Machine-learning estimates for possibly hypothetical materials (not first-principles results).

| Crystal | Symmetry | Method | ε2 at 0.5 eV excluding the intraband (Drude) term |
|---|---|---|---|
| Sc2AlMo5 | I4/mmm, No. 139 | ML-DFT-r2SCAN | 98 |
| MoMn4Ru | F-43m | ML-DFT-r2SCAN | 79 |
| La3Zn3As4Ir3Rh | P-4m2 | ML-DFT-r2SCAN | 43.7 |
| Pt3Se8 | R-3, No. 148 | ML-DFT-r2SCAN | 38.6 |
| Hf2RhPt5 | Pbam, No. 55 | ML-DFT-r2SCAN | 14.9 |
| NiRhPd6 | P4/mmm, No. 123 | ML-DFT-r2SCAN | 105 |
| Sc2Rh4GaAs | R-3m | ML-DFT-r2SCAN | 34.4 |
| TeNiSe3 | Ama2, No. 40 | ML-r2SCAN+rVV10 | 28.7 |
| La3Mn3Ga2 | Cmcm | ML-DFT-r2SCAN | 59 |
| CaAg7Zn5 | Imm2, No. 44 | ML-DFT-r2SCAN | 115 |
| InGe10B2Pt | P4/mmm, No. 123 | ML-DFT-r2SCAN | 47 |
| Ca2Hg5Bi | I4mm | ML-DFT-r2SCAN | 85 |